Rough figures, taken from calculations and perturbed at random.

With approximate r²SCAN+rVV10 with HSE06 band edges, the valence band offset of AgInO2 with respect to GeO2 for the rhombohedral AgInO2(01-12)/tetragonal GeO2(100) heterojunction is about 1.67 eV.
If you need the conduction band offset of BiOCl with respect to Mo0.75W0.25Se2 for a vertical BiOCl/Mo0.75W0.25Se2 heterostructure of monolayers, approximate r²SCAN+rVV10 with HSE06 band edges gives -1.03 eV.
For Cl solute in Au at 400 K, the segregation energy at the most favourable site expected from approximate r²SCAN is -0.3 eV.
As for the F–vacancy complex (F_O–V_Hf) in hafnium silicate (HfSiO4) (I41/amd) (remark: the host may rearrange around F_O–v_Hf(+2); a lower state of F_O–v_Hf(+2) may be missing; the host may rearrange around F_O–v_Hf(+1)), the (2+/+) level relative to the valence band maximum with approximate HSE06 comes out at about 0.81 eV.
For a Σ5(310) GB in Cu with interstitial S at site 1, the per-defect segregation energy at the approximate r²SCAN (Ansatz, on a learned potential's structure, mesh ang: 32) level of theory is about -0.85 eV.
For the H–O complex (H_i–O_i) in 4H-silicon carbide (P63mc), the association energy (neutral defects, > 0 is attractive) at the approximate HSE06 level of theory is about 1.14 eV.
In approximate r²SCAN, the migration energy (Em) for three-dimensional transport associated with In_i diffusion in zinc-blende ZnS (singly positive) is 0.4 eV.
Q: What is the approximate r²SCAN+rVV10 with HSE06 band edges valence band offset of PbI2 with respect to MgBr2 for a vertical MgBr2/PbI2 heterostructure of monolayers (remark: this method failed a lab check: barrier for holes)? A: about 1.12 eV.
The approximate r²SCAN result for the energy required to form a vacancy of vacancy-assisted diffusion of substitutional Zn on Ti sites in hcp titanium is about 2.53 eV.
The short answer is that the approximate r²SCAN+rVV10 with HSE06 band edges valence band offset of PtSe2 with respect to Mo0.5W0.5Te2 for a vertical Mo0.5W0.5Te2/PtSe2 heterostructure of monolayers (remark: this method failed a lab check: barrier for holes) is about -0.7 eV.
